Neural-network predictions for known or invented materials (not calculations):

MoSeO4·5H2O (P-1) / ML-r²SCAN+U+rVV10 (remark: without LO-TO splitting) / top zone-centre optical mode: 3723 cm⁻¹
Sr2TlBiSe4F2 (C2/c) / ML-r²SCAN+rVV10 (remark: without LO-TO splitting) / top zone-centre optical mode: 301 cm⁻¹
Ba2ZnTeO6 (C2/m) / ML-r²SCANh (remark: without LO-TO splitting) / top zone-centre optical mode: 743 cm⁻¹
CsMnS2 (P3m1) / ML-DFT (r2SCAN) (remark: without LO-TO splitting) / top zone-centre optical mode: 360 cm⁻¹
Cs5RbLu3ClO7 (I41/amd) / ML-hybrid DFT (HSE06) (remark: without LO-TO splitting) / top zone-centre optical mode: 663 cm⁻¹
Sb12AsP3Se24 (P-3) / ML-r²SCAN+rVV10 (remark: without LO-TO splitting) / top zone-centre optical mode: 422 cm⁻¹
La2Ni2In (P1) / ML-DFT (r2SCAN) (remark: without LO-TO splitting) / top zone-centre optical mode: 172 cm⁻¹
Sr2Cu2ZrS5 (C2/m) / ML-DFT (r2SCAN) (remark: without LO-TO splitting) / top zone-centre optical mode: 330 cm⁻¹
Ba3ZnRhWO9 (P3m1) / ML-r²SCANh (remark: without LO-TO splitting) / top zone-centre optical mode: 834 cm⁻¹
Ba6Mo3Br8F16 (R3) / ML-DFT (r2SCAN) (remark: without LO-TO splitting) / top zone-centre optical mode: 510 cm⁻¹
Sr5Ta4O15 (P-3c1) / ML-DFT (r2SCAN) (remark: without LO-TO splitting) / top zone-centre optical mode: 882 cm⁻¹
Rb14Fe17O32 (R32) / ML-r²SCAN+U (remark: without LO-TO splitting) / top zone-centre optical mode: 791 cm⁻¹